At the ML-r2SCAN+rVV10 level, amorphous Si79Al21 oxynitride with 20% N (remark: a learned potential made the glass) shows an average cation CN of 4.02.
According to ML-r2SCAN+rVV10, Se15H13ClIr4O2 (space group P-1) has a m*$_{DOS}$ (electrons) of 2.56 m₀.
At the ML-r2SCAN with HSE06 band edges level, TiCu on BP(110) (remark: this method failed a lab check) shows a hole barrier height of 0.80 eV.
According to ML-r2SCAN meta-GGA, Ta5Ni6Sn6 (space group Cm) has an interband part of Im ε(ω) at a photon energy of 2 eV of 21.4.
According to ML-r2SCAN meta-GGA, monoclinic C$_{10}$H$_8$O$_6$Pb (space group C2/c, no. 15) (300 K) has a constant-volume heat capacity of 1.78 MJ/(m³ K).
According to ML-HSE06 hybrid DFT, rhombohedral Ta$_2$Li$_{16}$ON$_8$ (space group R$\bar{3}$, no. 148) has a real part of the refractive index of 2.04.
At the ML-r2SCAN shifted to the HSE06 gap level, RaSrZnWO6 (space group F-43m) shows an optical absorption edge at 1 μm⁻¹ (direct transitions only) of 4.67 eV.
According to ML-r2SCAN meta-GGA, orthorhombic Sb$_3$Hf$_2$In$_3$ (space group Immm, no. 71) has an rms Fermi velocity ⟨v_F²⟩^(1/2) of 6.05 ×10⁵ m/s.
According to ML-r2SCAN meta-GGA, La2Pd3Cu (space group Fmmm) has a heat of formation with spin-orbit effects included of -0.69 eV per atom.
At the ML-r2SCAN meta-GGA level, rhombohedral Co$_7$FeLu$_3$P$_7$ (space group R$\bar{3}$m, no. 166) shows a plasma frequency along the direction where it is highest of 2.90 eV.
At the ML-r2SCAN meta-GGA level, orthorhombic Co$_4$In$_4$CrMn$_7$N$_4$ (space group P222$_1$, no. 17) shows a shear-wave speed c$_s$ of 3.08 km/s.
According to ML-r2SCAN+U shifted to the HSE06 gap, Mg4BaCaO6 (space group C2) has an optical absorption edge at 10 μm⁻¹ (direct transitions only) of 5.95 eV.
According to ML-r2SCAN meta-GGA, trigonal NbYBaN$_3$ (space group P$\bar{3}$, no. 147) has an electronic DOS g(E$_F$) of 0.317 per eV per atom.
At the ML-r2SCAN meta-GGA level, orthorhombic MoYSi (space group Pnma, no. 62) shows a product of bulk resistivity and mean free path (ρ$_{0λ}$) along the optimal axis of 15.3 ×10⁻¹⁶ Ω m².
According to ML-r2SCAN+rVV10 shifted to the HSE06 gap, monoclinic S$_6$H$_5$FN$_2$O$_4$ (space group Cm, no. 8) has an Abbe's number of 22.4.
According to ML-r2SCAN+rVV10, P63/mmc Ru(10-11) on Cmc21 WP2(010) has an interfacial contact potential of 0.02 eV.